Properties predicted by machine learning (not simulated directly):

Formula, Symmetry, Case, Theory, Result
Ta2SbAs, P-6m2, -, ML-hybrid DFT (HSE06), predicted bandgap energy 0.0 eV
Ag2ZnGeTe4, P-1, at 300 K, ML-r²SCAN+rVV10, lattice thermal conductivity without isotope scattering 0.9 W/(m·K)
Rb2Nb3O5Cl7, C2/c, -, ML-r²SCAN+rVV10, bulk elastic modulus 31 GPa
"rhombohedral CuFeO₂ (011̄2)/monoclinic Ga₂O₃ (100) heterointerface, coincidence cell 2", -, -, ML-r²SCAN+rVV10 with HSE06 band edges, valence band step from Ga₂O₃ to CuFeO₂ 2.6 eV